Q: What does ML-r²SCAN+U give for Fe<sub>3</sub>GaCrMn<sub>3</sub>F<sub>24</sub> [Pm]?
A: The logarithmic volume derivative of the magnetic moment is 0.02.